Machine-learning estimates, not calculations

Within ML-r2SCAN+rVV10, F-43m GaAs(110) on I4/mmm Tb2O2Te(103) is found to have an interfacial work of separation of 0.61 J/m2.
fcc Cu(100) deposited on tetragonal BaHfN2(001) was studied in ML-r2SCAN+rVV10 (remark: this method failed a lab check: work of separation), where its interfacial work of separation equals 0.97 J/m2.
Ba(110) on top of ZrSiO4(101) was studied in ML-r2SCAN+rVV10 (remark: this method failed a lab check: a work of adhesion's change between two substrates), where its interfacial work of separation equals 1.38 J/m2.
Within ML-r2SCAN+rVV10, orthorhombic LaYO3(100) deposited on tetragonal SrS2(112) is found to have an interfacial work of separation of 1.43 J/m2.